Rough figures, taken from calculations and perturbed at random.

The approximate r²SCAN+rVV10 with HSE06 band edges conduction band offset of BP with respect to BaTiO$_{3}$ for F-43m BP(110) on Amm2 BaTiO3(010) is about 0.6 eV.
Checked the approximate r²SCAN+rVV10 with HSE06 band edges conduction band offset of AlSb with respect to SnO for F-43m AlSb(100) on P4/nmm SnO(001) and got 1.33 eV.
Approximate r²SCAN+rVV10 with HSE06 band edges puts the conduction band offset of InN with respect to Rb$_{2}$TeCl$_{6}$ for the hexagonal InN(0001)A/cubic Rb$_{2}$TeCl$_{6}$(111) interface at -2.60 eV.
In this work, the conduction band offset of Sb$_{2}$Te$_{3}$ with respect to CsO for R-3m Sb2Te3(0001) on Immm CsO(010) at the approximate r²SCAN+rVV10 with HSE06 band edges level is -2.91 eV.
The approximate r²SCAN+rVV10 with HSE06 band edges result for the conduction band offset of PtF$_{4}$ with respect to Li$_{2}$O of Fdd2 PtF4(100) on Fm-3m Li2O(111) is -3.9 eV.
Estimated conduction band offset of P with respect to AgCd$_{2}$GaS$_{4}$ for the orthorhombic P(010)/wurtz-stannite AgCd$_{2}$GaS$_{4}$(100) interface (approximate r²SCAN+rVV10 with HSE06 band edges): -0.3 eV.
For the hexagonal GdInO$_{3}$(10$\bar{1}$0)/tetragonal MgF$_{2}$(110) interface (remark: 4f levels left out), we find the approximate r²SCAN+rVV10 with HSE06 band edges conduction band offset of GdInO$_{3}$ with respect to MgF$_{2}$ to be about -2.5 eV.
Estimated conduction band offset of MgTiO$_{3}$ with respect to NaMgF$_{3}$ for R-3 MgTiO3(01-12) on Pnma NaMgF3(010) (approximate r²SCAN+rVV10 with HSE06 band edges): about -3.0 eV.
Question: For P-3m1 Ge2As2Te5(0001) on Pnma CaH2(001), what is the conduction band offset of Ge$_{2}$As$_{2}$Te$_{5}$ with respect to CaH$_{2}$ in approximate r²SCAN+rVV10 with HSE06 band edges? Answer: -2.74 eV.
For a system consisting of the trigonal La$_{2}$O$_{3}$(01$\bar{1}$1)/orthorhombic CaH$_{2}$(001) interface, the approximate r²SCAN+rVV10 with HSE06 band edges conduction band offset of La$_{2}$O$_{3}$ with respect to CaH$_{2}$ is about 0.2 eV.
With approximate r²SCAN+rVV10 with HSE06 band edges, the conduction band offset of AlGaN$_{2}$ with respect to WO$_{3}$ for the orthorhombic AlGaN$_{2}$(100) [wurtzite (11-20)]/tetragonal WO$_{3}$(001) interface is 4.2 eV.
With approximate r²SCAN+rVV10 with HSE06 band edges, the conduction band offset of RbErO$_{2}$ with respect to LaYO$_{3}$ for the rhombohedral RbErO$_{2}$(0001)/orthorhombic LaYO$_{3}$(110) interface (remark: 4f levels left out) is 0.9 eV.
At the approximate r²SCAN+rVV10 with HSE06 band edges level, the conduction band offset of Ca$_{2}$SnO$_{4}$ with respect to AgAlTe$_{2}$ for the orthorhombic Ca$_{2}$SnO$_{4}$(010)/chalcopyrite AgAlTe$_{2}$(103) interface is -0.62 eV.
In the case of P63/mmc InGaO3(0001) on Immm CsS(011), the conduction band offset of InGaO$_{3}$ with respect to CsS from approximate r²SCAN+rVV10 with HSE06 band edges is -1.7 eV.
The conduction band offset of Ga$_{2}$O$_{3}$ with respect to SrS obtained with approximate r²SCAN+rVV10 with HSE06 band edges for the rhombohedral Ga$_{2}$O$_{3}$(10$\bar{1}$1)/cubic SrS(100) interface is about -0.92 eV.
System: Pbcm PbO(100) on P42/mnm MgF2(101); functional: approximate r²SCAN+rVV10 with HSE06 band edges; conduction band offset of PbO with respect to MgF$_{2}$: about -2.3 eV.
When the rock-salt NaH(100)/cubic Rb$_{2}$Se(111) interface is treated with approximate r²SCAN+rVV10 with HSE06 band edges, the conduction band offset of NaH with respect to Rb$_{2}$Se is about 1.65 eV.
In the approximate r²SCAN+rVV10 with HSE06 band edges description of the rhombohedral MoS$_{2}$(0001)/hexagonal CdSe(10$\bar{1}$0) interface, the conduction band offset of MoS$_{2}$ with respect to CdSe is 0.6 eV.
